Properties predicted by machine learning for possibly hypothetical materials (not calculations)

amorphous Sr63Si25Y12 oxide
functional: an ML model of a learned potential
mass per unit volume: 4.13 g cm⁻³

a-Si0.7Al0.22Y0.08O1.511N0.226
functional: an ML model of a learned potential
mass per unit volume: 2.69 g cm⁻³